Machine-learning estimates, not calculations

Crystal	Functional	Remark	Work of separation [J/m^2]
fcc Th(100)/tetragonal BaTe2(101) stack	surrogate r²SCAN+rVV10	this method failed a lab check: work of separation	2.35
cubic LaPt2(100)/hexagonal Ti(10-10) stack	surrogate r²SCAN+rVV10	-	3.78
rhombohedral Y2C(0001)/rhombohedral Sb(0001) stack	surrogate r²SCAN+rVV10	-	1.72
I41/amd YVO4(100) on P63mc ZnO(10-10)	surrogate r²SCAN+rVV10	-	0.73